Estimates, from a fitted model

Yes — the room-temperature ML-estimated formation enthalpy of Ga2O12Se3 is -1.2 eV per atom.

- F3I: ML-estimated thermal conductivity κ ~ 0.66 W/(m K)